Surrogate-model predictions

compound	theory	remark	work of separation W_sep [J m⁻²]
rhombohedral Ba2PCl(10-14) on a rhombohedral NaScO2(10-14) substrate	ML-predicted r²SCAN+rVV10	-	0.51
rhombohedral B(11-20) on an orthorhombic GeAsSe(001) substrate	ML-predicted r²SCAN+rVV10	-	1.25
δ-Ni2Si(101) on a tetragonal AgInS2(110) substrate	ML-predicted r²SCAN+rVV10	this method failed a lab check: work of separation	1.71
cubic YZn(100) on a rhombohedral RbTmS2(10-14) substrate	ML-predicted r²SCAN+rVV10	this method failed a lab check: work of separation	1.48
tetragonal Nb5Ge3(110) on a tetragonal Ta2Ni(211) substrate	ML-predicted r²SCAN+rVV10	-	4.51
cubic TaN(100) on a hexagonal Cd(0001) substrate	ML-predicted r²SCAN+rVV10	-	1.16
CuAu(101) on Mg-ended KMgF3(001) (cubic perovskite structure)	ML-predicted r²SCAN+rVV10	this method failed a lab check: a work of adhesion's change between two substrates	0.53
Pm-3m AuZn(110) on I4/mmm Bi2O2Se(101)	ML-predicted r²SCAN+rVV10	this method failed a lab check: work of separation	0.82